# Values estimated by a neural network

Compound & Space group & Case & Theory & Remark & (0/-) defect level above the top of the valence band [eV] \\
\hline
CsYS2 & R-3m & chromium replacing yttrium (Cr_Y) & ML-r2SCAN+rVV10 with HSE06 band edges & further charges may be stable & 2.53 \\
gallium(III) telluride (Ga2Te3) & Cc & indium replacing gallium (In_Ga) & ML-r2SCAN+rVV10 with HSE06 band edges & further charges may be stable & 1.38 \\